Pm4Te5 (I4/m), (001) surface | ML-RPBE | DFT-RPBE adsorption energy E_ads of N: 0.48 eV
K4LiMgTaNiAs4(001) surface (I222, #23) | an ML model of the study of adsorption in HSE06+D4 (starting from r2SCAN+rVV10's structures) | ΔE_ads(CO) at the HSE06-D4 level: -0.58 eV